Machine-learning estimates, not calculations

Compound; Theory; Remark; W_sep [J/m2]
MgAu (111)/Na2Se (111); ML-r2SCAN+rVV10; this method failed a lab check: work of separation; 0.94